Learned estimates of DFT results for real and hypothetical materials.

BaTi0.5Hf0.5O3–Pb0.5Sr0.5HfO3 heterointerface grown on Ba0.5Sr0.5Hf0.75Sn0.25O3(001) / an ML model of a dielectric-dependent hybrid + spin-orbit coupling (remark: this method failed a lab check) / electron barrier from the first layer into the second: 0.92 eV
Sr0.5Ba0.5ZrO3–PbTiO3 heterointerface grown on NdScO3(001) / an ML model of a dielectric-dependent hybrid + spin-orbit coupling (remark: this method failed a lab check) / electron barrier from the first layer into the second: -1.66 eV
PbTi0.5Zr0.5O3–Ba0.5Sr0.5Sn0.5Ti0.5O3 heterointerface grown on Sr0.5Pb0.5ZrO3(001) / an ML model of a dielectric-dependent hybrid + spin-orbit coupling (remark: this method failed a lab check) / electron barrier from the first layer into the second: 0.54 eV
BaGe0.5Hf0.5O3–AgSb0.75Nb0.25O3 heterointerface grown on LaSc0.5Lu0.5O3(001) / an ML model of a dielectric-dependent hybrid + spin-orbit coupling (remark: this method failed a lab check) / electron barrier from the first layer into the second: -3.51 eV